Estimated by a model fitted to DFT

Calculations on a Ta–Co defect pair (Ta(Al)–Co(i)) in w-AlN with ML-HSE06 hybrid DFT (remark: shallow levels aren't counted) yield a transition level ε(-/2-) measured from the VBM of 5.57 eV.